Rough figures, taken from calculations and perturbed at random.

Within approximate r2SCAN, the upper bound on the migration barrier (within the (0 1 0) plane) for vacancy-assisted diffusion of substitutional nitrogen on oxygen sites in polar orthorhombic HfO₂ (+1 charge state) comes to about 1.3 eV.
Question: For monolayer MoSTe stacked on monolayer WSeTe (remark: this method failed a lab check: barrier for holes), what is the hole barrier from the lower sheet into the upper in approximate r²SCAN+rVV10 with HSE06 band edges? Answer: about 0.1 eV.
Note that the approximate r²SCAN+rVV10 with HSE06 band edges electron barrier for Cmc21 WP2(010) on I4/mcm CsN3(101) (remark: this method failed a lab check: a barrier's change between two metals on one substrate) is 3.27 eV.
What does approximate r²SCAN+rVV10 with HSE06 band edges give for the hole barrier from the lower sheet into the upper of monolayer WSTe stacked on monolayer WSe₂ (remark: this method failed a lab check: barrier for holes)? about -0.58 eV.
The approximate r²SCAN+rVV10 prediction for the work of separation of cubic La(111) on cubic TiRu(111) is about 3.90 J/m².
